## rubidium thulium oxide RbTmO2 (R-3m), magnesium dopant on a thulium site (MgTm), defect formation energy minimized over growth conditions
ML-r2SCAN with HSE06 band edges results
remark: further charges may be stable
defect formation energy E^f for a mid-gap Fermi level: 0.1 eV